YTa2Se6(10-12) (P6/mmm, #191) / ML-r²SCAN / work function φ 5.00 eV
LaIr2Ge2(102) (P4/nmm, #129) / ML-r²SCAN / work function φ 3.94 eV